Estimates for ideal, clean interfaces

Fm-3m ScAs(100) on Aem2 Bi2TeO5(100)
functional: surrogate r²SCAN+rVV10
remark: this method failed a lab check: work of separation
work of separation: 0.9 J/m²